Estimated by a model fitted to DFT

Li (110) [Im-3m]/HoRh (111) [Pm-3m]
functional: ML-predicted r2SCAN+rVV10
work of separation (WoS): 2.05 J/m2

Fm-3m TiN(100) on I4/mcm BaTe2(112)
functional: ML-predicted r2SCAN+rVV10
remark: this method failed a lab check: work of separation
work of separation (WoS): 0.75 J/m2

AgMg(110) on PtCoO2(11−20) (delafossite structure)
functional: ML-predicted r2SCAN+rVV10
remark: this method has passed no lab check, and failed one on pairs that react
interfacial cleavage energy: 2.67 J/m2

TaAs (103) [I41md]/VN (100) [Fm-3m]
functional: ML-predicted r2SCAN+rVV10
work of separation (WoS): 1.36 J/m2